Neural-network predictions (not first-principles results):

ML-r2SCAN+rVV10 gives Th5AsSe4 (space group Immm, orthorhombic) a predicted band-gap energy of 0.0 eV.
ML-DFT (r2SCAN) predicts that HfZr2TaN (space group P4/mmm, tetragonal) has a predicted band-gap energy of 0.0 eV.